Properties predicted by machine learning for possibly hypothetical materials.

## Y6ZnBi2 (P-62m)
ML-r2SCAN+rVV10 results
square root of the mean-square Fermi velocity: 2.96 ×10⁵ m/s